Surrogate-model predictions for real and hypothetical materials.

With ML-DFT-r2SCAN, we obtain for NiGeRuO5 in Cc a conduction-band effective mass of 2.77 mₑ. With ML-HSE06 with spin-orbit coupling where it matters, over all directions, we obtain for CdAl2GeN4 in Immm a conduction-band effective mass of 0.268 mₑ.